Estimates from a network trained on simulations for known or invented materials (not calculations)

Calculations on a (0001)-oriented surface of Cu2CaS2 in P-3m1 (from the bulk band edges) with ML-HSE06 hybrid DFT yield a VBM depth below vacuum of 5.23 eV.